Estimated by a model fitted to DFT

Q: What does ML-predicted r2SCAN+rVV10 give for bcc Cr(110)/trigonal CaI$_2$(0001) (remark: this method failed a lab check: work of separation)?
A: The work of separation is 0.26 J/m².

Task: estimate the ML-predicted r2SCAN+rVV10 result for tetragonal CuMnAs(001)/cubic AlP(110) (remark: this method failed a lab check: work of separation).
Answer: work of separation 1.83 J/m²